Estimated by a model fitted to DFT

With ML-HSE06, we obtain for As substituting for Hf next to As in place of one O atom in monoclinic HfO2 in P21/c a binding energy (positive if they attract) (As_Hf(+1) + As_O(-1) → As_Hf–As_O(0)) of 2.06 eV.
Calculations on interstitial Be in the first coordination shell of an extra F atom between lattice sites in wurtzite GaN with ML-HSE06 yield a binding energy (positive if they attract) (Be_i(+2) + F_i(-1) → Be_i–F_i(+1)) of 1.62 eV.
Calculations on a nearest-neighbor pair of a Fe atom at an interstitial site and interstitial Fe in diamond cubic Si with ML-HSE06 yield a stabilization energy of the pair in Fe_i(0) + Fe_i(0) → Fe_i–Fe_i(0) of 0.35 eV.